Neural-network predictions for materials that may not exist

Calculations on AgBr5Tc (No. 15) with ML-r²SCAN yield a mh* of 2.19 m0.
With ML-r²SCAN+rVV10, we obtain for Ge2P2Se6 (No. 7) a mh* of 1.20 m0.
With ML-r²SCAN+rVV10, we obtain for Cs2K4Rb3In3I12 (P2/m) a mh* of 4.3 m0.
With ML-r²SCAN+rVV10, we obtain for NaGaThCl6 (P42nm) a mh* of 1.89 m0.
Calculations on F8SrY2 (No. 5) with ML-r²SCAN yield a mh* of 7.8 m0.
Calculations on AlNaS2 (No. 33) with ML-r²SCAN, averaged at 300 K, over all directions yield a mean hole effective mass mh* of 2.43 m0.
Calculations on Ag2Cl9CsTi3 (No. 15) with ML-r²SCAN yield a mh* of 9.5 m0.
Calculations on B18H12N2O4 (No. 2) with ML-r²SCAN+rVV10 yield a mh* of 7.3 m0.
Calculations on Cl12Mo2W (No. 31) with ML-r²SCAN+U+rVV10 yield a mh* of 9.8 m0.
With ML-r²SCAN+rVV10, we obtain for Li9TaNi2Te2Se16 (P4/mmm) a mh* of 0.93 m0.
Calculations on BaSrLi2Y2Te3Se3 (Cmcm) with ML-r²SCAN+rVV10 yield a mh* of 0.58 m0.
With ML-r²SCAN, we obtain for ordered In0.4Ga0.6N (No. 36) a mh* of 1.35 m0.
With ML-r²SCAN+rVV10, we obtain for ordered Sr0.5Ca0.5YF5 (No. 19) a mh* of 13.6 m0.
With ML-r²SCAN+rVV10, we obtain for K4HfSe4 (P42/nmc) a mh* of 5.0 m0.
Calculations on As6LaPt4 (No. 15) with ML-r²SCAN yield a mh* of 0.53 m0.
Calculations on CuO5Y3 (No. 55) with ML-r²SCAN yield a mh* of 4.1 m0.